Approximate values: calculated results with some random noise added.

Here the upper bound for the barrier height of long-range 3-D migration for H migration by the interstitial mechanism in AlN (P63mc, wurtzite, charge +1) is given by approximate DFT (r2SCAN) as 1.06 eV.
The approximate PBE0 data give the trap level E_t − E_v (2-/3-) for Ca on Hf's site next to N on O's site in monoclinic HfO2 (P21/c) as 2.65 eV.
This section concerns Co with Rh in solid solution (700 K), whose segregation energy at the most favourable site in approximate DFT (r2SCAN) is about -0.48 eV.
For In0.4375Al0.3125Ga0.25P/InxAl1−xP (x = 0.125) grown on In0.25Ga0.75P(001), we find the approximate HSE06 + spin-orbit coupling conduction band offset E_c(In0.125Al0.875P) − E_c(In0.4375Al0.3125Ga0.25P) to be about -0.46 eV.
What does approximate r2SCAN (VASP, unrelaxed, k points: 4) give for the ΔSBH for electrons of S for Si in plane 1 (site 3, with 6 Ti and 2 Si as neighbours) at a contact of amorphous Ti0.50Si0.50 on Si, sample 11? -0.1 eV.
The metastable trap level E_t − E_v (0/-) obtained with approximate DFT (r2SCAN) for Ga on Al's site next to interstitial H in wurtzite AlN (P63mc) is about 2.13 eV.
In this work, the trap level E_t − E_v (3+/2+) for Hf replacing Al next to an O vacancy in alpha-aluminum oxide (R-3c, rhombohedral) at the approximate hybrid DFT (HSE06) level is 2.69 eV.
What does approximate hybrid DFT (HSE06) give for the metastable trap depth E_c − E_t (-/2-) of Ba replacing Hf next to N replacing O in monoclinic hafnia? about 2.2 eV.
For the Fm-3m LaN(100)/P-31m BaSb2O6(10-12) interface, approximate r2SCAN+rVV10 with HSE06 band edges gives the valence band offset E_v(LaN) − E_v(BaSb2O6) as about 3.62 eV.
With approximate DFT (r2SCAN), the E_mig for 3D diffusion for vacancy-assisted diffusion of substitutional Hf on Al sites in AlN (aluminum nitride) (charge state -2) is about 3.17 eV.
The approximate hybrid DFT (HSE06) result for the trap level E_t − E_v (+/0) of Ga replacing Ti next to Nb replacing Ti in rutile titanium dioxide (P4_2/mnm, tetragonal) (remark: sensitive to the host's soft mode) is about -0.13 eV.
Result for Se in hcp Co at 600 K, approximate DFT (r2SCAN) level, grain boundary segregation free energy: about -0.35 eV.
[approximate DFT (r2SCAN)] The lowest obtained energy ΔE_min at 3.61 Å defect spacing and charge +2, measured from the closest-pair configuration for F replacing O next to Nb replacing Zr in monoclinic zirconium dioxide is about 0.08 eV.
As for P212121 KAs(001) on I41/amd ScVO4(100), the work of interfacial separation with approximate r2SCAN+rVV10 comes out at 1.0 J m-2.
The approximate PBE0 pair binding energy (energy released on pairing) for (Ge_Ga-In_Ga)^{+} formed from Ge_Ga^{+} + In_Ga^{0} for Ge on Ga's site next to In on Ga's site in beta-Ga2O3 (C2/m) is about -0.05 eV.
Evaluating the relative energy for As-site substitution in the fourth GaAs atomic layer (main interface site = 0) for O in place of As at the interface of Al0.25Ga0.75As on GaAs(001) (1.56×10¹⁴ per cm²) with approximate DFT (r2SCAN) gives about 0.49 eV.
Note on the Pbam Ca2SnO4(010)/I-42d AgGaSe2(101) interface: conduction band offset E_c(Ca2SnO4) − E_c(AgGaSe2) with approximate r2SCAN+rVV10 with HSE06 band edges is 0.4 eV.
The approximate DFT (r2SCAN) functional places the bulk-to-interface segregation energy ΔE_seg (In0.5Ga0.5P bulk reference) for Sn in place of Al, Ga or In at the interface of In0.5Al0.5P on In0.5Ga0.5P(001) (1.55×10¹⁴ per cm²) at about 0.01 eV.
